Rough figures, taken from calculations and perturbed at random

When migration of the S(O)–V(O) pair in TiO2 in I41/amd (anatase, q=+2) is calculated with approximate r²SCAN, the energy barrier for three-dimensional migration is 2.14 eV.

When Be migration by the vacancy mechanism in GaP in F-43m (zinc-blende, on Ga's site, paired with a vacancy of Ga, charge -4) is calculated with approximate r²SCAN (remark: The guest and the vacancy have formal charges of one sign, so they may repel, and be kept together only by the definition), the energy barrier for three-dimensional migration is 2.49 eV.